Predictions of a model fitted to DFT for known or invented materials.

We ran ML-DFT-HSE06 on a Zr substitutional on Sc in cubic scandium(III) fluoride (remark: further charges may be stable) and found that its transition level above valence band (+1/0) is 7.61 eV.
When crystalline Rh3Ti in contact with a-HfO2 is calculated with ML-DFT-r2SCAN (remark: a learned potential made the glass), the unrelaxed work of separation is 2.76 J/m².
When a Si substitutional on B in monoclinic K3BAs2 (C2/c) is calculated with ML-r2SCAN+rVV10 with HSE06 band edges (remark: further charges may be stable), the transition level above valence band (0/-1) is 1.25 eV.
When non-crystalline ZnO-doped In2O3 (3.9 mol% ZnO) is calculated with ML-r2SCAN+rVV10 (remark: a learned potential made the glass), the density is 6.89 g/cm³.
When hexagonal HfAu6Si6 (hafnium gold silicide) (P6/mmm) is calculated with ML-DFT-r2SCAN, the shear modulus is 33.1 GPa.
When a vacancy on the Se sublattice in orthorhombic Ca3TeSe2 (Immm) is calculated with ML-DD-RSH-CAM (remark: further charges may be stable), the transition level above valence band (+1/0) is 2.28 eV.
We ran ML-DFT-r2SCAN on Y9Mg6NbAg6Au2 (P1) and found that its formation energy is -0.31 eV/atom.
We ran ML-DFT-r2SCAN on the trigonal Sc2NH(0001) surface (P-3m1) and found that its work function is 3.70 eV.
We ran ML-DFT-r2SCAN on the (0001) face of trigonal Ga13Pd8O13 (gallium palladium oxide) (P-3) and found that its work function is 5.77 eV.
We ran ML-r2SCAN+rVV10 on non-crystalline SiO2-P2O5-Na2O (molar ratio 88.3:9.5:2.2) (remark: a learned potential made the glass) and found that its Young's modulus is 61 GPa.
We ran ML-HSE06+SOC on the Zn0.8125Cd0.125Mg0.0625S0.3125Te0.6875/In0.25Al0.75As0.1875Sb0.8125 interface on Hg0.25Mg0.75Se(110) (remark: this method failed a lab check) and found that its hole barrier from the first layer into the second is -0.83 eV.
We ran ML-r2SCAN+U on La4Ni4Bi3SbS6O18 (P42nm) and found that its bulk modulus is 92 GPa.
When the hexagonal In9Te3SeS5(10-10) surface (P6_3/mmc) is calculated with ML-r2SCAN+rVV10, the surface energy is 0.58 J/m2.
When Ti2O2N (R-3m) is calculated with ML-DFT-HSE06, the predicted band gap is 0.00 eV.
We ran ML-r2SCAN, quasi-harmonic to first order on tetragonal TcRhSi2 (technetium rhodium silicide) (P-42_1m) and found that its mean linear thermal expansion at 300 K by r2SCAN is 7.3 10⁻⁶/K.
We ran ML-r2SCAN+rVV10 with HSE06 band edges on P63/mmc MoTe2(0001) on I41/amd GdVO4(110) (remark: 4f levels left out) and found that its valence offset (film less substrate) is 3.45 eV.
We ran ML-DFT-r2SCAN on Al7Te10 (R32) and found that its electronic permittivity by r2SCAN is 6.87.
We ran ML-DFT-r2SCAN on tetragonal Y2Co2CuO7 (yttrium cobalt copper oxide) (I-42d) (remark: without LO-TO splitting) and found that its highest zone-center phonon frequency is 666 cm-1.
When the In0.375Al0.5625Ga0.0625N/In0.1875Al0.8125N interface on AlN(0001) is calculated with ML-HSE06+SOC (remark: this method failed a lab check), the hole barrier from the first layer into the second is 0.44 eV.
When non-crystalline Al0.64Sr0.27Ti0.09O1.01N0.27 is calculated with ML-r2SCAN+rVV10 (remark: a learned potential made the glass), the density is 3.55 g/cm³.
We ran ML-r2SCAN+rVV10 on non-crystalline B82H18 (ρ = 1.967 g/cm³) (remark: a learned potential made the glass) and found that its formation energy is 0.16 eV/atom.
When non-crystalline SiO2-B2O3-GeO2 (molar ratio 89.2:7.5:3.2) is calculated with ML-DFT-r2SCAN (remark: a learned potential made the glass), the static dielectric constant is 3.71.
When tetragonal ordered Cd0.2Zn0.8S (I-4m2) is calculated with ML-HSE06 with spin-orbit coupling where it matters, averaged at 300 K, over all directions, the mean hole mass in HSE06 is 0.91 mₑ.
When Ga on Cu's site in CuGa3N2Te2 (Cc) is calculated with ML-r2SCAN+rVV10 with HSE06 band edges (remark: further charges may be stable), the transition level above valence band (+1/0) is 0.84 eV.
We ran ML-DFT-r2SCAN on Nb and Y on each other's sites in monoclinic Gd7YNb8O32 (gadolinium yttrium niobium oxide) (C2) (charge: 0) and found that its energy to exchange two nearby atoms is 2.02 eV.
When a-Ni62Zr28Co10 is calculated with ML-DFT-r2SCAN (remark: a learned potential made the glass), the density is 8.25 g/cm³.
We ran ML-r2SCAN with HSE06's shift on non-crystalline Hf0.8Zr0.2O1.61N0.26 (remark: a learned potential made the glass; this method failed a lab check) and found that its predicted Tauc gap is 4.03 eV.
We ran ML-DFT-r2SCAN on the (112) surface of TiTa2O7 (I-4m2) and found that its ionization energy is 7.48 eV.
We ran an ML model of a dielectric-dependent hybrid+SOC on the β-AlIn0.25Ga0.75O3/β-Al1.5In0.5O3 interface on β-AlGaO3(001) (remark: this method failed a lab check) and found that its electron barrier from the first layer into the second is 0.23 eV.
When triclinic Cs3Y10Ge4PdI24 (P1) is calculated with ML-r2SCAN+rVV10, the hole mass is 4.3 m_e.
We ran ML-BEEF-vdW, on RPBE's structures on the tetragonal TaSiBMo2(110) surface (P4/mbm) and found that its adsorption energy of H by BEEF-vdW is -0.61 eV.
We ran ML-DFT-r2SCAN on triclinic Yb2SOF2 (P-1) (300 K) and found that its isotopically pure lattice thermal conductivity is 4.0 W/(m K).